Cu2SiSrTe4 (I-42m) by ML-r2SCAN+rVV10 → average lattice thermal conductivity κL at 300 K without isotope scattering (Boltzmann transport equation, r2SCAN) 1.1 W m-1 K-1
BaMn2Sb2 (I4/mmm), evaluated at temperature T = 300 K by ML-r2SCAN → lattice thermal conductivity κ_pure of isotopically pure material 2.5 W m-1 K-1